| compound | symmetry | theory | result |
|---|---|---|---|
| La₂Y₃Mn₆ZnPt₆ | Imm2, No. 44 | ML-r²SCAN | colour CIELAB (L*) 76 |
| LiSrRuH6 | F-43m | ML-r2SCAN shifted to the HSE06 gap | efficiency of an ideal solar cell 0.5 μm thick by direct absorption 2 % |